Task: estimate the ML-r2SCAN+rVV10 result for monolayer PtS2 on Ru(0001).
Answer: work of adhesion W_adh for rigid separation 2.04 J/m^2

Q: What does ML-r2SCAN give for Ca3Co3Zn (#63)?
A: The E_form is 0.01 eV per atom.

Task: estimate the ML-HSE06 result for RbAgN2O6 (P21).
Answer: estimated Eg 4.40 eV

Task: estimate the ML-HSE06 result for BaMo2O6 (#12).
Answer: electronic contribution to the dielectric constant 4.24

Task: estimate the ML-r2SCAN+U result for Ca(NbO)2(PO4)2 (Fdd2) (remark: without LO-TO splitting).
Answer: highest-frequency Γ mode without LO–TO splitting 1114 1/cm

Q: What does ML-r2SCAN give for Ba3Pd3Ga (C2/m)?
A: The plasma frequency is 2.28 eV.

Task: estimate the ML-r2SCAN+rVV10 result for P-62m TaN(10-10) on P6/mmm LaGa2(0001), fit 3 (remark: this method failed a lab check).
Answer: work of separation W_sep 3.47 J/m^2

Q: What does ML-r2SCAN+rVV10 give for C6H2O2F4 (P21/c)?
A: The effective mass of holes is 5.2 m₀.